Q: What does ML-r²SCAN+rVV10 give for titanium nitride (001) on a MoSi-terminated trimolybdenum silicide (001) (A15 type) substrate (remark: this method failed a lab check)?
A: The work of separation is 2.3 J/m².

Q: What does ML-r2SCAN meta-GGA give for Pt3AgNiIn2Ca3 (I4mm)?
A: The bulk modulus is 80 GPa.

Task: estimate the ML-r²SCAN+rVV10 with HSE06 band edges result for Sc at the Cd position in ordered CdTe0.75S0.25 (Pmm2) (remark: further charges may be stable).
Answer: transition level above valence band (+1/0) 1.3 eV

Task: estimate the ML-r²SCAN with HSE06 band edges result for the Er3Si5/H-terminated diamond(001) metal-semiconductor junction (remark: this method failed a lab check; 4f levels left out).
Answer: electron barrier 4.3 eV

Task: estimate the ML-r²SCAN+rVV10 result for intermetallic Au8Pd3 (C2/m).
Answer: shear modulus 35 GPa

Task: estimate the ML-r²SCAN+rVV10 with HSE06 band edges result for titanium trisulfide (001) [P21/m] on thulium(III) sulfide (0001) [R-3m] (remark: 4f levels left out).
Answer: valence offset (film less substrate) 1.0 eV

Task: estimate the ML-r²SCAN+rVV10 result for Zn3CaC2O8 (R-3m).
Answer: estimated band gap 3.4 eV

Task: estimate the ML-r2SCAN meta-GGA result for the magnesium tantalum oxide Mg5Ta4O15 (P-3c1) (remark: without LO-TO splitting).
Answer: top optical phonon 878 cm⁻¹